Q: What does ML-r2SCAN meta-GGA give for Ra<sub>3</sub>CaPdO<sub>6</sub> [R-3c]?
A: The vibrational energy at 0 K is 48 meV per atom.

Q: What does ML-r2SCAN meta-GGA give for RbGa<sub>3</sub>Cr<sub>2</sub>O<sub>8</sub>(OH)<sub>6</sub> [R-3m]?
A: The vibrational energy at 0 K is 128 meV per atom.

Task: estimate the ML-r2SCAN meta-GGA result for La<sub>2</sub>CuHfS<sub>5</sub> [Cmc2<sub>1</sub>].
Answer: vibrational energy at 0 K 34 meV per atom

Task: estimate the ML-r2SCAN meta-GGA result for scheelite-type rubidium perrhenate.
Answer: vibrational energy at 0 K 65 meV per atom

Q: What does ML-r2SCAN+rVV10 give for RbTaWO<sub>6</sub> [Pnma]?
A: The vibrational energy at 0 K is 65 meV per atom.

Task: estimate the ML-r2SCAN meta-GGA result for Al2(TeO3)3 [P63/m].
Answer: vibrational energy at 0 K 74 meV per atom

Q: What does ML-r2SCAN+rVV10 give for C<sub>9</sub>H<sub>14</sub>Br<sub>2</sub>O<sub>2</sub> [P-1]?
A: The vibrational energy at 0 K is 209 meV per atom.

Task: estimate the ML-r2SCAN meta-GGA result for La(Ba2H5O2N)(NO3) [Cc].
Answer: vibrational energy at 0 K 138 meV per atom